ML estimates for materials that may not exist:

[ML-r2SCAN with HSE06 band edges] GdSi on diamond(001) (remark: this method failed a lab check; 4f levels left out): n-type barrier height = 4.26 eV
[ML-r2SCAN+rVV10] Cs2MgGeS4 (space group Fddd), T/K = 300: lattice thermal conductivity κl in the absence of isotopic disorder = 0.75 W m⁻¹ K⁻¹
[ML-r2SCAN meta-GGA] Hf6MoZn3Ga18 (space group P6_3/mmc): estimated band gap Eg = 0.00 eV
[ML-r2SCAN meta-GGA] Ba9In2Cu2Pd3Au6 (space group Pmmm): bulk modulus B0 = 37.3 GPa
[ML-r2SCAN meta-GGA] V5Ni4Pd (space group P4/mmm): intrinsic resistivity at 300 K = 23.5 micro-ohm cm
[ML-DFT (PBEsol)] La4Ni4Ge9As3 (space group P4/mmm), (102) face: specific surface energy = 1.03 J m-2
[ML-r2SCAN+rVV10] Ni2Se (space group C2/m): plasma energy = 3.33 eV
[ML-r2SCAN+U] CuMnV4O12 (space group C2): mh* = 11.2 m_0
[ML-r2SCAN meta-GGA] amorphous Te77Mg23 oxynitride with 32% N (remark: a learned potential made the glass): form. energy = -1.28 eV per atom
[ML-r2SCAN+rVV10 with HSE06 band edges] Sb(0001)/Sr-terminated orthorhombic perovskite-type SrSnO3(010) interface: n-type barrier height = 1.47 eV
[ML-HSE06 hybrid DFT] Mg2B9C4N13 (space group P2_1/m), (011) face, from the bulk band edges: IP = 6.31 eV
[ML-r2SCAN meta-GGA] Al7Ga7Sb2As6P6 (space group P1): clamped-ion permittivity ε∞ computed with the r2SCAN functional = 9.6
[ML-r2SCAN with HSE06 band edges] PtSi on 4H-SiC(000-1) (remark: this method failed a lab check): n-type barrier height = 1.43 eV
[ML-r2SCAN+rVV10] amorphous W85P15 oxide (remark: a learned potential made the glass): E-modulus = 39.2 GPa
[ML-r2SCAN meta-GGA] Co4Mo3Si (space group Im-3m): bulk modulus B0 = 254 GPa
[ML-r2SCAN meta-GGA] La3Rh4Si4 (space group Immm): plasma energy = 3.05 eV